Rough figures, taken from calculations and perturbed at random

Calculations on the (Mg_{In} + Hf_{In}) complex in bixbyite indium oxide [Ia-3] with approximate HSE06 hybrid DFT yield a complex binding energy (> 0 is attractive) for Hf_{In}^• + Mg_{In}^× -> (Hf_{In}–Mg_{In})^• of -0.53 eV.

With approximate HSE06 hybrid DFT, we obtain for the (Co_{i} + Zn_{Si}) complex in diamond cubic silicon [Fd-3m] a complex binding energy (> 0 is attractive) for Zn_{Si}′′ + Co_{i}^• -> (Zn_{Si}–Co_{i})′ of 0.9 eV.

With approximate HSE06 hybrid DFT, we obtain for Zr on Hf's site next to interstitial H in HfO2 [Pca21] a complex binding energy (> 0 is attractive) for Fermi level at the conduction band minimum of -0.15 eV.

Calculations on the (Zr_{Al} + La_{Al}) complex in α-alumina with approximate HSE06 hybrid DFT yield a (3+/2+) charge transition level above the VBM of 0.38 eV.

With approximate HSE06 hybrid DFT, we obtain for the (Ga_{Sn} + F_{O}) complex in tetragonal tin monoxide a complex binding energy (> 0 is attractive) for F_{O}^• + Ga_{Sn}′ -> (F_{O}–Ga_{Sn})^× of 0.36 eV.

With approximate HSE06 hybrid DFT, we obtain for the (S_{N} + Be_{Ga}) complex in wurtzite gallium nitride [P63mc] a complex binding energy (> 0 is attractive) for Fermi level in the middle of the gap of 1.08 eV.

With approximate HSE06 hybrid DFT, we obtain for the (F_{i} + Ge_{Si}) complex in 4H-silicon carbide a (+/−) charge transition level above the VBM of 1.12 eV.

With approximate r2SCAN meta-GGA, we obtain for Mo_{i} diffusion in zinc-blende ZnTe (q=0) (remark: The search reached its limit of time before it had tried every likely hop, so a lower path is likelier than usual; At the highest saddle the closed shell isn't the lowest electronic state; If the spin changes on the way, to 4 unpaired electrons, the barrier in r2SCAN could be as low as 0.58 eV; If the spin changes on the way, to 4 unpaired electrons, the barrier in HSE06 could be as low as 0.59 eV; If the spin changes on the way, to 2 unpaired electrons, the barrier in r2SCAN in the smaller cell could be as low as 1.16 eV) a migration energy (E_m) for three-dimensional transport of 2.05 eV.

Calculations on the (Zn_{In} + S_{P}) complex in zinc-blende indium phosphide with approximate HSE06 hybrid DFT yield a complex binding energy (> 0 is attractive) for Fermi level in the middle of the gap of 0.38 eV.

Calculations on the (O_{i} + In_{Ge}) complex in diamond-cubic germanium with approximate HSE06 hybrid DFT yield a complex binding energy (> 0 is attractive) for In_{Ge}′ + O_{i}^× -> (In_{Ge}–O_{i})′ of -0.53 eV.

Calculations on P migration by the interstitial mechanism in AlAs [F-43m] (zinc-blende, charge -1) with approximate r2SCAN meta-GGA yield a migration energy (E_m) for three-dimensional transport of 0.98 eV.

Calculations on the (V_{N} + Mg_{B}) complex in h-boron nitride with approximate HSE06 hybrid DFT yield a (+/0) charge transition level above the VBM of 1.27 eV.